Calculated results with some random noise added

With approximate HSE06, we obtain for the (C<sub>P</sub> + C<sub>P</sub>) complex in InP (remark: at or just beyond a band edge in HSE06) a (2+/4+) level's depth below the conduction band minimum of 1.2 eV. Calculations on N on O's site next to Y on Hf's site in HfO2 (Pca21) with approximate HSE06 (remark: N_O–Y_Hf(+4) has rearranged away from the named sites; N_O–Y_Hf(+4) may not be converged) yield a (2+/4+) level's depth below the conduction band minimum of 4.66 eV. With approximate HSE06, we obtain for F on S's site next to Se on S's site in 2H-MoS2 (P63/mmc) (remark: F_S–Se_S(0) has its parts in two layers) a (0/+) level's depth below the conduction band minimum of 0.6 eV.